None of the values below was calculated or measured; each is a machine-learned estimate of what the named method would yield. Some random noise has been added.

Checked the surrogate HSE06 binding energy (drop in energy from two distant neutral defects to one neutral pair) for a complex of Ca occupying one Mo site and one Bi atom in place of a host Mo atom at nearest-neighbour separation in monolayer MoSe2 and got 1.0 eV.
With the surrogate HSE06 functional, the neutral-pair binding energy for a substitutional P atom next to Hf at an interstitial site in Si works out to 0.6 eV.
Surrogate HSE06 | a complex of an extra B atom between lattice sites and an extra N atom between lattice sites at nearest-neighbour separation in Cu2O (Pn-3m) | pair binding energy (neutral charge states, negative if unbound) | about 4.7 eV
Based on surrogate r2SCAN, the segregation energy (energy change on moving the dopant from inside the semiconductor to its most stable interface site) for the Ta interstitial at the interface of Si(110) with an overlayer of Mg (remark: an idealized interface) is estimated at about -1.7 eV.
According to surrogate r2SCAN, the segregation energy per atom (most stable interface position minus a position inside the semiconductor) for Bi on a host lattice site at the interface between YIn and Si(111) (remark: an idealized interface) equals about -2.29 eV.
